# Approximate values from a learned model for known or invented materials

## AlRhO3 (P6_3/mmc)
ML-r2SCAN meta-GGA results
ε(0): 9.9

## amorphous 72.6ZnO·12.7Ta2O5·10.2Nb2O5·4.5Al2O3
ML-r2SCAN+rVV10 results
remark: a learned potential made the glass
Young's modulus of elasticity: 91 GPa

## monoclinic CuAl (001) deposited on cubic CaO (100)
ML-r2SCAN+rVV10 with HSE06 band edges results
remark: this method failed a lab check
Schottky barrier Φn: 1.77 eV

## Cs2PtBr4 (P4/mmm)
ML-r2SCAN+rVV10 results
effective hole mass: 7.8 m_0